Surrogate-model predictions

Q: What does ML-estimated HSE06 give for the P vacancy beside Sc at an In site in zinc-blende InP (remark: shallow levels aren't counted)?
A: The transition level above valence band (+3/+1) is 0.19 eV.

Q: What does ML-predicted HSE06 give for a complex of Zr replacing a Ga atom and a Cl_i interstitial in ZB GaAs (remark: shallow levels aren't counted)?
A: The +2/0 level, VBM-referenced is 0.42 eV.

Task: estimate the surrogate HSE06 result for the nearest-neighbour configuration of a single Ca atom replacing Ga and substitutional Ti on the Ga site in wurtzite GaN (remark: shallow levels aren't counted).
Answer: ε(+1/0) referenced to the valence band edge 0.13 eV

Q: What does ML-estimated HSE06 give for C on Si's site next to Zn on C's site in 4H-SiC (remark: shallow levels aren't counted)?
A: The energy of the +1/0 transition above the valence band top is 0.82 eV.

Q: What does surrogate HSE06 give for Se on the S site beside a Sc atom occupying a Mo site in 2H-MoS2 (remark: shallow levels aren't counted)?
A: The position of the -1/-2 level above the VBM is 0.65 eV.

Task: estimate the ML-HSE06 result for a complex of magnesium at a silicon site and a chromium atom at an interstitial site in alpha-quartz SiO2 [P3221] (remark: shallow levels aren't counted).
Answer: ε(-1/-2) above the valence band maximum 7.19 eV

Q: What does estimated HSE06 give for Mo substituting for Ga paired with interstitial Li in β-Ga2O3 (remark: shallow levels aren't counted)?
A: The location of ε(+4/+3) above the valence band edge is 1.05 eV.

Task: estimate the ML-estimated HSE06 result for P on Ge's site next to interstitial Cr in diamond-cubic Ge [Fd-3m] (remark: shallow levels aren't counted).
Answer: ε(+2/+1) − E_V 0.26 eV

Q: What does ML-estimated HSE06 give for the Si-on-Zn substitution and the Sb-on-Zn substitution on neighbouring sites in InGaZnO4 [P2/m] (an ordered alloy) (remark: shallow levels aren't counted)?
A: The transition level for +5/+3 relative to the VBM is 1.53 eV.

Task: estimate the surrogate HSE06 result for interstitial Ni with the Na interstitial as its nearest neighbour in polar orthorhombic HfO2 (remark: shallow levels aren't counted).
Answer: thermodynamic +4/+3 level above the valence band 0.89 eV

Q: What does surrogate HSE give for O on Si's site next to interstitial vanadium (V, which isn't a vacancy) in diamond cubic Si [Fd-3m] (remark: shallow levels aren't counted)?
A: The transition level above valence band (+1/0) is 0.81 eV.

Task: estimate the ML-estimated HSE06 result for a complex of K replacing an Al atom and P substituting for O in α-Al2O3 (remark: shallow levels aren't counted).
Answer: energy of the +3/+1 transition above the valence band top 1.89 eV

Task: estimate the ML-predicted HSE06 result for a complex of an Al atom occupying a Hf site and a C_i interstitial in hafnon, HfSiO4 (remark: shallow levels aren't counted).
Answer: -2/-3 level, VBM-referenced 5.4 eV

Task: estimate the ML-estimated HSE06 result for the 1NN complex of Zn on the Al sublattice with the Sr_Al substitutional defect in wurtzite AlN (remark: shallow levels aren't counted).
Answer: thermodynamic -1/-2 level above the valence band 2.1 eV

Task: estimate the estimated HSE06 result for a complex of Mn substituting for Zr and W substituting for Zr in baddeleyite (ZrO2) (remark: shallow levels aren't counted).
Answer: location of ε(+1/0) above the valence band edge 2.33 eV

Task: estimate the estimated HSE06 result for Sn on the C sublattice in the first coordination shell of the Ru_C substitutional defect in diamond (remark: shallow levels aren't counted).
Answer: (0/-1) level measured from the valence band maximum 4.26 eV

Task: estimate the ML-HSE06 result for Nb on Mg's site next to a vacancy of O in MgO [Fm-3m] (remark: shallow levels aren't counted).
Answer: transition level above valence band (0/-1) 6.27 eV

Q: What does ML-HSE06 give for Sr at a Zn site beside an As_Zn substitution in sphalerite (ZnS) (remark: shallow levels aren't counted)?
A: The +1/-1 thermodynamic level (from VBM) is 2.18 eV.

Task: estimate the ML-predicted HSE06 result for the nearest-neighbour configuration of interstitial Cr and substitutional Ca on the La site in hexagonal La2O3 (remark: shallow levels aren't counted).
Answer: +2/+1 level, VBM-referenced 2.14 eV

Task: estimate the ML-HSE06 result for P occupying one Si site adjacent to the Re-on-Si substitution in zircon-type ZrSiO4 (remark: shallow levels aren't counted).
Answer: E(-1/-2) − E_VBM 5.72 eV

Q: What does surrogate HSE06 give for Ta on the Hf sublattice in the first coordination shell of the I-on-O substitution in HfZrO4 [Pc] (an ordered alloy) (remark: shallow levels aren't counted)?
A: The energy of the 0/-1 transition above the valence band top is 4.68 eV.

Q: What does surrogate HSE06 give for the Ga_B-Hf_B complex in bulk hexagonal BN (remark: shallow levels aren't counted)?
A: The 0/-1 level, VBM-referenced is 4.06 eV.

Q: What does estimated HSE06 give for the nearest-neighbour configuration of C substituting for O and Na occupying one Zn site in wurtzite ZnO (remark: shallow levels aren't counted)?
A: The E(0/-1) − E_VBM is 1.89 eV.

Task: estimate the ML-estimated HSE06 result for one Li atom in place of a host Be atom paired with Hf substituting for Be at nearest-neighbour distance in wurtzite BeO (remark: shallow levels aren't counted).
Answer: energy of the +1/0 transition above the valence band top 7.1 eV